Output of a DFT surrogate for materials that may not exist (not simulated directly).

ML-r2SCAN meta-GGA predicts that rhombohedral Sr₄Au₃Bi in R-3m has a hyperbolic window width of 0.000 eV.
ML-r2SCAN meta-GGA predicts that trigonal Ti₁₂InP₃C₆N₂ in P3m1 (remark: probably metallic, and in good metals electrons carry most of the heat) has a minimum lattice thermal conductivity of 2.06 W m⁻¹ K⁻¹.
ML-r2SCAN meta-GGA predicts that monoclinic Y₅Zn₁₂Ge₆B₂N₃ in P2/m has a phonon free energy at 1000 K of -364 meV/atom.
ML-r2SCAN meta-GGA gives BaZr(AsO4)2 in P-3 a Debye temperature from the mean phonon frequency of 720 K.